Rough figures, taken from calculations and perturbed at random.

Evaluating the barrier height ΦBn for ScSi on c-BN(001) (remark: this method failed its lab check) with approximate r2SCAN with HSE06 band edges gives 3.6 eV.
Approximate HSE06 E_seg (relative to bulk GaN) for the AlN/GaN(0001) heterojunction with an interfacial F interstitial (2.85×10¹⁴ per cm²): -0.5 eV.
Going by approximate r2SCAN+rVV10 with HSE06 band edges, the valence-band edge of GeSe above that of AgInSe₂ for the orthorhombic GeSe(100)/tetragonal AgInSe₂(110) heterointerface should be 0.61 eV.
The approximate r²SCAN double acceptor level (1-/2-) above Ev for a vacancy on the C sublattice complexed with a Ge-on-Si substitution in 4H-SiC is 2.64 eV.
The three-dimensional diffusion barrier (upper limit) for interstitial Ta diffusion in hexagonal La₂O₃ (q = +5), according to approximate r²SCAN, is 2.80 eV.
As for an interstitial oxygen impurity at the film-substrate interface of Si₀.₇₅Ge₀.₂₅ on Si(001) (0.84×10¹⁴ per cm²) (remark: the alloy is an ordered stand-in; a nearly equal site gives another shift), the E_seg (relative to bulk Si₀.₇₅Ge₀.₂₅) with approximate r²SCAN comes out at -0.06 eV.
Approximate r²SCAN puts the energy of the highest saddle point for an impurity jump for diffusion of O-site Cl via O vacancies in α-quartz GeO₂ (q = +3) (remark: The guest and the vacancy have formal charges of one sign, so they may repel, and be kept together only by the definition) at about 1.6 eV.
We report the approximate r²SCAN work of separation with slabs frozen at the interface geometry for largely disordered Tl₃Mg on a-ZrO₂, interfacial oxygen 7 nm⁻² (remark: a learned potential made the glass) as about 2.94 J/m2.
The approximate PBE0 data give the binding energy of the complex (energy released on pairing) for Hf_{In}[1+] + N_{O}[1+] → (Hf_{In}-N_{O})[2+] for a N-on-O substitution complexed with a Hf-on-In substitution in bixbyite In₂O₃ (Ia-3, cubic) as 0.22 eV.
As for Ru(0001) on HfGeO₄(001), the barrier height ΦBn with approximate r2SCAN+rVV10 with HSE06 band edges comes out at about 2.10 eV.
For interstitial Zn diffusion in zincblende AlAs (q = +2), approximate r²SCAN gives the migration barrier in all three dimensions as 0.75 eV.
What does approximate r2SCAN+rVV10 with HSE06 band edges give for the valence-band edge of SiH above that of BiOCl of BiOCl on SiH (remark: this method failed a lab check: barrier for holes)? about 2.72 eV.
The grain boundary segregation free energy that approximate r²SCAN assigns to iridium in titanium at 550 K is about -0.38 eV.
In this work, the valence-band edge of In₀.₀₆₂₅Al₀.₄₃₇₅Ga₀.₅N above that of GaN for the In₀.₀₆₂₅Al₀.₄₃₇₅Ga₀.₅N/GaN heterojunction grown on GaN(10−10) (remark: this method failed a lab check: barrier for holes) at the approximate HSE06 + SOC level is about -0.37 eV.
Density functional theory with approximate r²SCAN puts the E(dopant in In₀.₅Ga₀.₅P) − E(dopant in GaAs) for Se in place of As or P at the interface of In0.5Ga0.5P on GaAs(001) (1.56×10¹⁴ per cm²) at -0.07 eV.
The table lists the approximate r²SCAN grain boundary segregation free energy for W in Rh at 600 K as about -0.22 eV.
Approximate r²SCAN puts the lowest energy found at a separation of 4.47 Å relative to the nearest-neighbor pair (charge state -4) for a Sr-on-Hf substitution complexed with a C-on-O substitution in HfO₂ (Pca2₁, orthorhombic) at -1.12 eV.
Based on approximate r²SCAN, the E(dopant in Al₀.₅Ga₀.₅As) − E(dopant in GaAs) for the Fe-for-Al or Fe-for-Ga substitution at the heterointerface of Al₀.₅Ga₀.₅As on (001)-oriented GaAs (1.56×10¹⁴ per cm²) is estimated at about 0.0 eV.
